Machine-learning estimates, not calculations

{"compound": "anatase TiO₂", "space_group": "I4₁/amd", "system": "Va_Ti-S_O associate", "method": "ML-HSE", "remark": "shallow levels aren't counted", "transition level above valence band (+4/+3) [eV]": 1.97}
{"compound": "4H-SiC", "space_group": "P6₃mc", "system": "Pt_Si-F_C associate", "method": "surrogate HSE", "binding energy (positive if they attract) (between neutral defects) [eV]": 4.45}
{"compound": "HfSiO₄", "space_group": "I4₁/amd", "system": "N_O-Be_Hf associate", "method": "ML-estimated HSE", "binding energy (positive if they attract) (Be_Hf(-2) + N_O(+1) → Be_Hf–N_O(-1)) [eV]": 2.02}
{"compound": "α-quartz SiO₂", "system": "S_O-Fe_Si associate", "method": "estimated HSE", "remark": "shallow levels aren't counted", "transition level below conduction band (+2/+1) [eV]": 6.86}